Machine-learning estimates, not calculations

surrogate r2SCAN+rVV10 predicts that P6₃/mmc Be(101̄0) on a Cmmm Ta₅B₆(010) substrate has a work of interfacial separation of 4.59 J m-2.